Compound & Symmetry & Case & Theory & Result \\
\hline
intermetallic PtAl₂ & Fm-3m & - & ML-r²SCANh & predicted band gap Eg 0.0 eV \\
KCd₂O₅Sc & P2/m & (111)-oriented surface & ML-r2SCAN & ionization potential (IP) 4.3 eV \\